Surrogate-model predictions

| formula | functional | remark | result |
|---|---|---|---|
| Os(0001) in contact with Zr-terminated CaZrO3(010) | ML-predicted r2SCAN+rVV10 | this method failed a lab check: a work of adhesion's change between two substrates | ideal work of separation (W_sep) 1.76 J/m² |
| TaAs(103)/AlB2-type YSi2(10-10) junction | ML-predicted r2SCAN+rVV10 | - | separation work 1.57 J/m² |
| HoMg(100)/AlP(100) junction | ML-predicted r2SCAN+rVV10 | this method failed a lab check: work of separation | separation work 3.16 J/m² |
| P63/mmc Ti3AlC2(0001) on P-3m1 CaMg2Bi2(0001) | ML-predicted r2SCAN+rVV10 | this method failed a lab check: work of separation | separation work 2.12 J/m² |
| YH2(110)/CoSn2(101) junction | ML-predicted r2SCAN+rVV10 | - | separation work 1.53 J/m² |
| MnIr(110)/PtIn2(111) junction | ML-predicted r2SCAN+rVV10 | - | separation work 2.74 J/m² |
| Fe3Al(110)/YGa2(10-11) junction | ML-predicted r2SCAN+rVV10 | - | separation work 2.79 J/m² |
| BP(110)/CaSc2O4(001) junction | ML-predicted r2SCAN+rVV10 | - | separation work 1.59 J/m² |